# A fitted model's guesses for possibly hypothetical materials

Within ML-r2SCAN+rVV10 with HSE06 band edges, BaSnO3(110) covered by hexagonal C(0001), fit 4 (remark: this method failed a lab check) is found to have an n-type Schottky barrier of -0.2 eV. The (103) surface of Zr7Nb7Ag8Sb8 (I4/mmm) was studied in an ML model of the study of adsorption in HSE06+D4 (starting from r2SCAN's structures), where its adsorption energy E_ads of CH3 calculated using HSE06 with the D4 dispersion correction equals -0.4 eV.